Values estimated by a neural network for materials that may not exist

[ML-r2SCAN+rVV10] B5H10N7KO2 (P-1, triclinic), (1 0 1) surface plane: estimated energy gap at the surface = 4.42 eV
[ML-r2SCAN+rVV10] Mg2CdBeSe4 (I-42m, tetragonal), at 300 K: κL,c = 7.7 W/mK
[ML-r2SCAN meta-GGA] Ti3Ag7 (C2/m, monoclinic): cell volume per atom = 17.1 Å3/atom
[ML-r2SCAN+rVV10] C10H8CdCl2N2 (Pban, orthorhombic): Debye temperature = 267 K
[ML-r2SCAN meta-GGA] Ba16SrMg3 (P4/nmm, tetragonal): reflectivity at 550 nm = 57.1 %
[ML-r2SCAN with spin–orbit coupling] CsKPbSe2 (C2/m): r2SCAN band gap with spin-orbit coupling = 1.50 eV
[ML-r2SCAN+rVV10 shifted to the HSE06 gap] C24H26Br2CoN4O16 (P-1, triclinic): estimated excess of the optical onset over the energy gap = 0.285 eV
[ML-r2SCAN meta-GGA] CaAuGe3 (I4mm, tetragonal): ε2 at 1 eV excluding the intraband (Drude) term = 26.6
[ML-r2SCAN with spin–orbit coupling] Se18H12FRhO3 (P-1, triclinic): r2SCAN band gap with spin-orbit coupling = 1.20 eV
[ML-r2SCAN+rVV10] CsRb2Nb3Br9F9 (R3m, rhombohedral): hole effective mass along [001] = 8.6 m0
[ML-r2SCAN meta-GGA] LaAuPd3 (I4mm, tetragonal): average interband ε₂ between 800 and 2500 nm = 29.5
[ML-r2SCAN shifted to the HSE06 gap with spin–orbit coupling] ordered Mg0.25Zn0.75AlRhO4 (Imma, orthorhombic): direct absorption coefficient at 589 nm = 0.0 per μm
[ML-r2SCAN meta-GGA] Mg2HfO4(SO3) (P21): binding energy of the electron polaron = 219 meV
[ML-r2SCAN meta-GGA] Cu3ZnO4 (P4/mmm, tetragonal), (1 1 1) surface plane: isotropic part of the surface stress tensor (positive for tension) = 1.57 N/m
[ML-r2SCAN with HSE06 band edges] Ga2SiS (I-42d), Al on Si's site (remark: further charges may be stable): trap depth Ec − Et (-1/0) = 1.82 eV
[ML-r2SCAN meta-GGA] Ti5CrMn4 (P4/mmm, tetragonal): total DOS at the Fermi energy calculated with SOC = 0.98 per eV per atom